These calculated values have been blurred a little, so none is exact

At the approximate HSE level, the (Sc<sub>Hf</sub> + W<sub>Hf</sub>) complex in monoclinic hafnium(IV) oxide (space group #14) shows an E<sub>b</sub> for (Sc<sub>Hf</sub>–W<sub>Hf</sub>)<sup>0</sup> formed from Sc<sub>Hf</sub><sup>1-</sup> + W<sub>Hf</sub><sup>1+</sup> (positive if bound) of 0.79 eV. At the approximate HSE level, the (C<sub>N</sub> + Ge<sub>Si</sub>) complex in β-trisilicon tetranitride (remark: some electrons of C_N–Ge_Si(-3) may be the host's own) shows an E<sub>b</sub> for (C<sub>N</sub>–Ge<sub>Si</sub>)<sup>3-</sup> formed from C<sub>N</sub><sup>1-</sup> + Ge<sub>Si</sub><sup>2-</sup> (positive if bound) of -0.76 eV. At the approximate HSE level, the (Cl<sub>O</sub> + F<sub>O</sub>) complex in m-zirconium(IV) oxide shows an E<sub>b</sub> for (Cl<sub>O</sub>–F<sub>O</sub>)<sup>2+</sup> formed from Cl<sub>O</sub><sup>1+</sup> + F<sub>O</sub><sup>1+</sup> (positive if bound) of -0.17 eV. According to approximate HSE, Si on C's site next to interstitial O in 4H-SiC (space group P63mc) (remark: the host may rearrange around Si_C–O_i(+4); Si_C–O_i(+4) may not be converged) has an E<sub>b</sub> for (Si<sub>C</sub>–O<sub>i</sub>)<sup>4+</sup> formed from Si<sub>C</sub><sup>1+</sup> + O<sub>i</sub><sup>1+</sup> + 2 h⁺ (positive if bound) of 3.32 eV. According to approximate HSE, the (La<sub>Ca</sub> + V<sub>Ca</sub>) complex in calcium difluoride (space group #225) has an E<sub>b</sub> for (La<sub>Ca</sub>–V<sub>Ca</sub>)<sup>0</sup> formed from La<sub>Ca</sub><sup>1+</sup> + V<sub>Ca</sub><sup>1-</sup> (positive if bound) of 0.6 eV. At the approximate HSE level, As on Te's site next to In on Cd's site in zinc-blende CdTe (space group F-43m) shows an E<sub>b</sub> for neutral pair from neutral constituents (positive if bound) of 1.88 eV. According to approximate HSE, the (Al<sub>Ga</sub> + V<sub>O</sub>) complex in indium gallium zinc oxide (space group #10) (ordered alloy phase) has an E<sub>b</sub> for Fermi level at the valence band maximum (positive if bound) of 0.44 eV. At the approximate HSE level, the (Al<sub>Ti</sub> + Mg<sub>Ti</sub>) complex in rutile titanium(IV) oxide (space group #136) (remark: sensitive to the host's soft mode; the host may rearrange around Al_Ti–Mg_Ti(+1)) shows an E<sub>b</sub> for (Al<sub>Ti</sub>–Mg<sub>Ti</sub>)<sup>1+</sup> formed from Al<sub>Ti</sub><sup>1+</sup> + Mg<sub>Ti</sub><sup>0</sup> (positive if bound) of 0.81 eV. At the approximate HSE level, the (V<sub>W</sub> + H<sub>i</sub>) complex in tungstenite (tungsten(IV) sulfide) (space group #194) shows an E<sub>b</sub> for Fermi level in the middle of the gap (positive if bound) of 1.84 eV. According to approximate HSE, the (Al<sub>In</sub> + Zr<sub>In</sub>) complex in bixbyite diindium trioxide has an E<sub>b</sub> for Fermi level at the conduction band minimum (positive if bound) of -0.28 eV. According to approximate HSE, Ga on Zn's site next to a vacancy of O in wurtzite ZnO (space group P63mc) has an E<sub>b</sub> for Fermi level at the valence band maximum (positive if bound) of -1.05 eV. According to approximate HSE, the (As<sub>Ga</sub> + Be<sub>Ga</sub>) complex in cubic gallium monoarsenide has an E<sub>b</sub> for (As<sub>Ga</sub>–Be<sub>Ga</sub>)<sup>1-</sup> formed from As<sub>Ga</sub><sup>0</sup> + Be<sub>Ga</sub><sup>1-</sup> (positive if bound) of -0.01 eV. According to approximate HSE, Ca on Ga's site next to Ti on Ga's site in β-Ga2O3 (space group C2/m) has an E<sub>b</sub> for neutral pair from neutral constituents (positive if bound) of 3.15 eV. According to approximate HSE, the (Cl<sub>Se</sub> + O<sub>Se</sub>) complex in 2H-tungsten(IV) selenide has an E<sub>b</sub> for (Cl<sub>Se</sub>–O<sub>Se</sub>)<sup>1+</sup> formed from Cl<sub>Se</sub><sup>1+</sup> + O<sub>Se</sub><sup>0</sup> (positive if bound) of 0.08 eV. According to approximate HSE, the (S<sub>As</sub> + Si<sub>Ga</sub>) complex in CuAu-I ordered InGaAs<sub>2</sub> (ordered alloy phase) has an E<sub>b</sub> for Fermi level in the middle of the gap (positive if bound) of -0.48 eV. According to approximate HSE, a vacancy of Al next to interstitial H in theta-Al2O3 (space group C2/m) has an E<sub>b</sub> for (V<sub>Al</sub>–H<sub>i</sub>)<sup>1+</sup> formed from V<sub>Al</sub><sup>0</sup> + H<sub>i</sub><sup>1+</sup> (positive if bound) of 1.07 eV. According to approximate HSE, the (C<sub>B</sub> + V<sub>B</sub>) complex in h-boron nitride (space group #194) (remark: v_B can rearrange into a lower defect) has an E<sub>b</sub> for (C<sub>B</sub>–V<sub>B</sub>)<sup>2-</sup> formed from C<sub>B</sub><sup>0</sup> + V<sub>B</sub><sup>2-</sup> (positive if bound) of 2.52 eV. At the approximate HSE level, the (V<sub>O</sub> + V<sub>Sc</sub>) complex in cubic scandium sesquioxide shows an E<sub>b</sub> for (V<sub>O</sub>–V<sub>Sc</sub>)<sup>3-</sup> formed from V<sub>O</sub><sup>0</sup> + V<sub>Sc</sub><sup>3-</sup> (positive if bound) of 0.55 eV. At the approximate HSE level, the (O<sub>C</sub> + Sn<sub>C</sub>) complex in cubic diamond (carbon) shows an E<sub>b</sub> for (O<sub>C</sub>–Sn<sub>C</sub>)<sup>2+</sup> formed from O<sub>C</sub><sup>2+</sup> + Sn<sub>C</sub><sup>0</sup> (positive if bound) of 2.53 eV. According to approximate HSE, C on N's site next to Si on Al's site in wurtzite AlN (space group P63mc) has an E<sub>b</sub> for neutral pair from neutral constituents (positive if bound) of 4.79 eV. At the approximate HSE level, a vacancy of La next to interstitial H in rhombohedral LaAlO3 (space group R-3c) shows an E<sub>b</sub> for (V<sub>La</sub>–H<sub>i</sub>)<sup>2-</sup> formed from V<sub>La</sub><sup>3-</sup> + H<sub>i</sub><sup>1+</sup> (positive if bound) of 2.09 eV. At the approximate HSE level, the (Se<sub>S</sub> + W<sub>Mo</sub>) complex in 2H-moly disulfide shows an E<sub>b</sub> for (Se<sub>S</sub>–W<sub>Mo</sub>)<sup>0</sup> formed from Se<sub>S</sub><sup>0</sup> + W<sub>Mo</sub><sup>0</sup> (positive if bound) of 0.16 eV. According to approximate HSE, N on O's site next to interstitial Cu in alpha-quartz SiO2 (space group P3221) (remark: the host may rearrange around N_O–Cu_i(-2); the host may rearrange around Cu_i(-1)) has an E<sub>b</sub> for Fermi level at the conduction band minimum (positive if bound) of 0.25 eV. According to approximate HSE, the (C<sub>Si</sub> + V<sub>Si</sub>) complex in zinc-blende SiGe (ordered alloy phase) (remark: C_Si–v_Si(-2) can rearrange into a lower defect; C_Si–v_Si can rearrange into a lower defect; C_Si(0) can rearrange into a lower defect) has an E<sub>b</sub> for (C<sub>Si</sub>–V<sub>Si</sub>)<sup>2-</sup> formed from C<sub>Si</sub><sup>0</sup> + V<sub>Si</sub><sup>2-</sup> (positive if bound) of 0.46 eV. At the approximate HSE level, the (Be<sub>In</sub> + Zn<sub>In</sub>) complex in zinc-blende indium monophosphide (space group #216) shows an E<sub>b</sub> for (Be<sub>In</sub>–Zn<sub>In</sub>)<sup>2-</sup> formed from Be<sub>In</sub><sup>1-</sup> + Zn<sub>In</sub><sup>1-</sup> (positive if bound) of 0.17 eV. At the approximate HSE level, the (Cl<sub>Te</sub> + P<sub>Te</sub>) complex in zinc telluride (space group #216) shows an E<sub>b</sub> for neutral pair from neutral constituents (positive if bound) of 2.86 eV. At the approximate HSE level, Sc on Ti's site next to a vacancy of Sr in tetragonal SrTiO3 (space group I4/mcm) (remark: sensitive to the host's soft mode; the perfect host can distort, which the reference lacks) shows an E<sub>b</sub> for (Sc<sub>Ti</sub>–V<sub>Sr</sub>)<sup>3-</sup> formed from Sc<sub>Ti</sub><sup>1-</sup> + V<sub>Sr</sub><sup>2-</sup> (positive if bound) of 0.17 eV. At the approximate HSE level, the (N<sub>O</sub> + Sr<sub>La</sub>) complex in hexagonal lanthanum sesquioxide (space group #164) (remark: N_O(+4) may not be converged) shows an E<sub>b</sub> for (N<sub>O</sub>–Sr<sub>La</sub>)<sup>3+</sup> formed from N<sub>O</sub><sup>4+</sup> + Sr<sub>La</sub><sup>1-</sup> (positive if bound) of 0.34 eV. At the approximate HSE level, a vacancy of O next to a vacancy of Zr in HfZrO4 (space group Pc) (an ordered alloy) (remark: v_Zr can rearrange into a lower defect) shows an E<sub>b</sub> for (V<sub>O</sub>–V<sub>Zr</sub>)<sup>3-</sup> formed from V<sub>O</sub><sup>1+</sup> + V<sub>Zr</sub><sup>4-</sup> (positive if bound) of 1.58 eV. According to approximate HSE, the (C<sub>Si</sub> + Co<sub>i</sub>) complex in diamond cubic elemental silicon (space group #227) has an E<sub>b</sub> for neutral pair from neutral constituents (positive if bound) of 0.61 eV. According to approximate HSE, B on Si's site next to a vacancy of O in Si2N2O (space group Cmc21) has an E<sub>b</sub> for Fermi level at the conduction band minimum (positive if bound) of -1.03 eV. At the approximate HSE level, Ag on Zn's site next to Cl on S's site in zinc-blende ZnS (space group F-43m) shows an E<sub>b</sub> for (Ag<sub>Zn</sub>–Cl<sub>S</sub>)<sup>0</sup> formed from Ag<sub>Zn</sub><sup>1-</sup> + Cl<sub>S</sub><sup>1+</sup> (positive if bound) of 0.39 eV.